Estimates, from a fitted model

# ML-estimated volume per atom [Å³]; ML-estimated bulk modulus [GPa]; ML-estimated Vickers hardness [HV]
Nd(Al2Fe)4 | 15.1 116 814
KLi2SeO5 | 12.9 41.2 291
Cs2NiH12S2O14 | 11.7 22.0 135
Hf4InC2S | 16.1 171 575
KTiF6 | 15.0 17.4 171
Ca2ZnTeO6 | 11.8 146 796
Ta3Fe2P | 14.2 246 1457
BaB12H12O8 | 10.9 18.0 307
Ca2SbBr | 32 31.3 201
Li3VB6O13 | 9.7 56 769
Nd2MnNiAs5 | 19.6 87 430
Pr(CsS)3 | 37 20.9 105
Ga0.05Hg0.95P0.05S0.95 | 24 45.3 89
Nb0.04Y1.96Zn6Ge3 | 18.0 84 480
WS6IBr6 | 30 11.4 86
tetragonal BaAgAsS4 (I4_1/acd) | 25 30.5 154